Estimates, from a fitted model

compound | ML-estimated maximum zone-centre phonon frequency [cm⁻¹]
KCrS0.62Se1.38, 320
InAlO3, 725
KV2O5, 1027
PTlBi2O6, 1018
Ti4SiGe3, 421
LiTa(SiO3)3, 1171
Be2SbInO6, 925
Ba6Y4Ni3W5O30, 861
YO0.08C0.92I, 1521
Sr7F12Cl2, 354
La18DyS12N9Cl6, 495
NaMg3P3O11, 1199
Ni1.5Mg0.5GeO4, 784
ZrH4C6Br2N2, 3317
TeS3, 403
Sr2VO0.45N2.55, 952
PbZr(TiO3)3, 831
HfSn4Cl6 (P-1), 285
BiF8, 694
FeZrNbO6 (P42/mnm), 830
MnF4OSeS, 961
Ag2TeSe3, 220
Cs3Ta0.9Nb0.1O8 (I-42m), 852
Rb4Co6Ge, 402